Machine-learning estimates, not calculations

Within ML-predicted r²SCAN+rVV10, Im-3m Mo(110) on Fddd Sc2Se3(001) (remark: this method failed a lab check: work of separation) is found to have a separation work of 1.84 J m-2.
the MnPd(001) [P4/mmm]/Bi2SiO5(110) [Cmc2_1] interface was studied in ML-predicted r²SCAN+rVV10 (remark: this method failed a lab check: work of separation), where its separation work equals 1.79 J m-2.